# Output of a DFT surrogate for materials that may not exist (not first-principles results)

| Compound | Method | Remark | Result |
|---|---|---|---|
| amorphous (B2O3)0.56(Al2O3)0.28(Ta2O5)0.16 | ML-r2SCAN with HSE06's shift | a learned potential made the glass; this method failed a lab check | estimated Tauc gap energy E_T 5.30 eV |
| amorphous As4Sb11Se85 | ML-r2SCAN+D3 | a learned potential made the glass | formation energy E_f 0.04 eV per atom |